Estimates, from a fitted model

Columns: ML-estimated fundamental gap [eV]; ML-estimated thermal conductivity [W/(m K)]; ML-estimated enthalpy of formation [eV per atom]; ML-estimated Young modulus [GPa]; ML-estimated highest optical mode frequency [cm^-1]
ClSbSe: 1.96 1.10 -0.56 29.1 261
NdSn2OF5: 3.72 0.90 -2.97 48.4 636
NaP3Si3 [Pmc21]: 2.27 5.6 -0.38 58 564
AgScSe2: 1.35 1.08 -1.24 63 246
CuNiO6Pr2: 0.53 2.92 -2.35 150 619
Si0.95P0.05C: 2.61 146 -0.34 417 890
YTlSe0.8Te1.2: 1.14 0.96 -1.31 53 172
LiNdO2 [R-3m]: 5.06 2.58 -3.10 132 545
La0.97Gd0.03AlO3: 5.90 8.7 -3.74 275 755
Ca2.96Sr0.04Cu2Cl2O4: 1.40 3.90 -2.28 111 600
DyKO2 [R-3m]: 5.77 5.1 -3.08 136 469
AuO4P: 2.65 7.2 -1.46 44.1 1115
NaTaTe3: 0.29 0.64 -0.59 29.8 216
Tb0.7Lu0.3VO4: 3.55 6.6 -3.16 137 896
Ba3SnI2: 1.07 0.86 -1.52 29.2 107
In2S2.85Se0.15 [Fd-3m]: 2.12 1.74 -0.74 61 354
RbSnAsO4: 3.65 1.67 -1.82 59 833
Mg0.99Ba0.01Cu2SiO4: 2.84 1.94 -2.15 104 959
NaO5SiTa: 4.86 2.73 -2.97 149 1126
NiTi2O5: 2.35 3.89 -2.77 218 792
Ga2GePdSe5.1Te0.9: 1.48 1.20 -0.52 44.2 317
In2Te0.8Se2.2: 1.51 0.97 -0.58 30.4 232
CuGa0.38In0.62Te2: 1.11 3.41 -0.34 57 201
As2Cs2Gd2Se9: 1.67 0.65 -1.10 26.6 298